Neural-network predictions for real and hypothetical materials (not first-principles results).

Calculations on Al3CrTa2 (R-3m) with ML-r2SCAN yield an estimated band gap of 0.0 eV.

Calculations on an oxygen vacancy (V_O) in AlNbO6Sr2 (I4/m) (Δμ at the growth limit of lowest defect ΔH_f) with ML-r²SCAN with HSE06 band edges (remark: further charges may be stable) yield a formation energy ΔE_f with the Fermi level at the center of the bandgap of -0.9 eV.

With ML-HSE06 + spin-orbit coupling, we obtain for the In0.125Ga0.875As/Al0.5625Ga0.4375As0.875Sb0.125 heterojunction, strained to GaAs (110) (remark: this method failed a lab check) an E_v(first layer) - E_v(second layer) of 0.1 eV.

With ML-r²SCAN+rVV10 with HSE06 band edges, we obtain for an aluminum atom occupying a zinc lattice site (Al_Zn) in ordered Cd0.25Zn0.75Te (P-43m) (remark: further charges may be stable) an ε(+/0) − E_v of 2.0 eV.